Values estimated by a neural network for possibly hypothetical materials (not first-principles results).

When amorphous Ta27Se55Sb18 is calculated with ML-r2SCAN+D3 (remark: a learned potential made the glass), the estimated gap without tail states is 1.73 eV.
When a-Al₁₉.₄Si₁₈.₇O₅₂.₆N₉.₃ is calculated with ML-HSE06 (remark: a learned potential made the glass), the estimated gap with tail states is 4.71 eV.
We ran ML-HSE06 on amorphous Si14As11S75 (remark: a learned potential made the glass) and found that its estimated gap without tail states is 3.23 eV.
We ran ML-HSE06 on amorphous gallium-germanium-arsenic-antimony (20 at.% Ga, 8 at.% Ge, 59 at.% As and 13 at.% Sb) (remark: a learned potential made the glass) and found that its estimated gap without tail states is 1.72 eV.
When amorphous Si66Y20La14 oxynitride with 36% N is calculated with ML-HSE06 (remark: a learned potential made the glass), the estimated gap with tail states is 4.42 eV.
We ran ML-HSE06 on a-Te-Sr-Y-Ti-O (cation ratio Te:Sr:Y:Ti = 55:33:6:6) (remark: a learned potential made the glass) and found that its estimated gap with tail states is 3.81 eV.
When a-Si₁₉.₈Sc₁₁.₆La₆O₅₆.₄N₆.₃ is calculated with ML-r²SCAN (remark: a learned potential made the glass), the estimated gap with tail states is 3.68 eV.
When amorphous antimony-sulfur (35 at.% Sb and 65 at.% S) is calculated with ML-r2SCAN+D3 (remark: a learned potential made the glass), the estimated gap without tail states is 1.60 eV.
When amorphous tin-gallium-silicon-selenium (23 at.% Sn, 4 at.% Ga, 25 at.% Si and 48 at.% Se) is calculated with ML-HSE06 (remark: a learned potential made the glass), the estimated gap without tail states is 1.96 eV.
When a-Mg-Al-O (cation ratio Mg:Al = 60:40) is calculated with ML-r²SCAN (remark: a learned potential made the glass), the estimated gap with tail states is 3.57 eV.
When a-Si₂₇.₄Al₆.₅Sr₂.₂O₅₈.₂N₅.₈ is calculated with ML-HSE06 (remark: a learned potential made the glass), the estimated gap with tail states is 5.08 eV.
When amorphous gallium-germanium-sulfur (25 at.% Ga, 17 at.% Ge and 58 at.% S) is calculated with ML-HSE06 (remark: a learned potential made the glass), the estimated gap without tail states is 2.82 eV.
We ran ML-HSE06 on amorphous germanium-antimony-sulfur (4 at.% Ge, 8 at.% Sb and 88 at.% S) (remark: a learned potential made the glass) and found that its estimated gap without tail states is 2.75 eV.
When amorphous Sb55Sr33Ta12 oxynitride with 23% N is calculated with ML-HSE06 (remark: a learned potential made the glass), the estimated gap with tail states is 3.16 eV.
When amorphous Si21Ga74Ge5 is calculated with ML-r2SCAN+D3 (remark: a learned potential made the glass), the estimated gap without tail states is 1.73 eV.
When amorphous gallium-silicon-sulfur (77 at.% Ga, 7 at.% Si and 16 at.% S) is calculated with ML-r2SCAN+D3 (remark: a learned potential made the glass), the estimated gap without tail states is 1.72 eV.
We ran ML-r²SCAN on a-Si₂₈.₃Y₇.₄Al₁.₅O₄₈.₃N₁₄.₄ (remark: a learned potential made the glass) and found that its estimated gap with tail states is 3.76 eV.
When a-Si₂₂.₉Ta₁₂.₃O₄₁.₅N₂₃.₃ is calculated with ML-HSE06 (remark: a learned potential made the glass), the estimated gap with tail states is 3.26 eV.
We ran ML-r²SCAN on a-MgSiScON (20.8 at.% Mg, 14 at.% Si, 7.6 at.% Sc, 52.4 at.% O and 5.2 at.% N) (remark: a learned potential made the glass) and found that its estimated gap with tail states is 3.60 eV.
When amorphous arsenic-sulfur (12 at.% As and 88 at.% S) is calculated with ML-r2SCAN+D3 (remark: a learned potential made the glass), the estimated gap without tail states is 2.36 eV.
We ran ML-HSE06 on amorphous gallium-aluminum-germanium-tellurium-sulfur (21 at.% Ga, 8 at.% Al, 5 at.% Ge, 27 at.% Te and 39 at.% S) (remark: a learned potential made the glass) and found that its estimated gap without tail states is 1.91 eV.
When amorphous Si48Y45Al7 oxide is calculated with ML-r²SCAN (remark: a learned potential made the glass), the estimated gap with tail states is 4.64 eV.
We ran ML-r²SCAN on a-Si₁₉.₅La₁₀.₁Sc₉.₄O₄₆.₃N₁₄.₆ (remark: a learned potential made the glass) and found that its estimated gap with tail states is 3.32 eV.
When amorphous Te17Al11As11Se61 is calculated with ML-HSE06 (remark: a learned potential made the glass), the estimated gap without tail states is 1.81 eV.